ML-r2SCAN+rVV10 predicts that amorphous Zr55Ta37Ti8 oxide (remark: a learned potential made the glass) has a density of 6.41 g/cm³.

ML-r2SCAN gives HfZrGaAu2 [I-4m2] an estimated band gap of 0.00 eV.